ytterbium indium germanide (YbIn2Ge3) in Cmc21
functional: ML-DFT-r2SCAN
average interband dielectric loss factor ε″ over the 800–2500 nm band: 23

Al5ZnGaIr13 intermetallic in R-3
functional: ML-DFT-r2SCAN
average interband dielectric loss factor ε″ over the 800–2500 nm band: 45

Rh2PtAuAl6 intermetallic in P4mm
functional: ML-DFT-r2SCAN
average interband dielectric loss factor ε″ over the 800–2500 nm band: 27

Mg2Pt4Ga3Ge in P-4m2
functional: ML-DFT-r2SCAN
average interband dielectric loss factor ε″ over the 800–2500 nm band: 48

cobalt gallium germanide (Co2Ga3Ge) in Fd-3m
functional: ML-DFT-r2SCAN
average interband dielectric loss factor ε″ over the 800–2500 nm band: 34

barium calcium zinc chloride (Ba5Ca8Zn6Cl15) in P4/mmm
functional: ML-DFT-r2SCAN
average interband dielectric loss factor ε″ over the 800–2500 nm band: 5

calcium lanthanum silicide (CaLa2Si6) in P6/mmm
functional: ML-DFT-r2SCAN
average interband dielectric loss factor ε″ over the 800–2500 nm band: 43

palladium rhodium silver germanide (PdRhAgGe) in F222
functional: ML-DFT-r2SCAN
average interband dielectric loss factor ε″ over the 800–2500 nm band: 35

PdMg intermetallic in P4/mmm
functional: ML-DFT-r2SCAN
average interband dielectric loss factor ε″ over the 800–2500 nm band: 12

Ir3Cu intermetallic in R-3m
functional: ML-DFT-r2SCAN
average interband dielectric loss factor ε″ over the 800–2500 nm band: 76

CaAu2Zn2 intermetallic in I4/mmm
functional: ML-DFT-r2SCAN
average interband dielectric loss factor ε″ over the 800–2500 nm band: 35

Mg4Ni16As7Se in P3m1
functional: ML-DFT-r2SCAN
average interband dielectric loss factor ε″ over the 800–2500 nm band: 36

SrMg2Ir intermetallic in Cmcm
functional: ML-DFT-r2SCAN
average interband dielectric loss factor ε″ over the 800–2500 nm band: 28

Ti3V5B12W2Au8 in P6/mmm
functional: ML-DFT-r2SCAN
average interband dielectric loss factor ε″ over the 800–2500 nm band: 43

Ca8Ag7PdCl2F28 in R3m
functional: ML-DFT-r2SCAN
average interband dielectric loss factor ε″ over the 800–2500 nm band: 0

Y2MgCo2 intermetallic in Immm
functional: ML-DFT-r2SCAN
average interband dielectric loss factor ε″ over the 800–2500 nm band: 34